Estimated by a model fitted to DFT

Task: estimate the ML-HSE result for interstitial Pd diffusion in monoclinic HfO₂ in P2₁/c, #14 (+3 charge state).
Answer: migration barrier 3.52 eV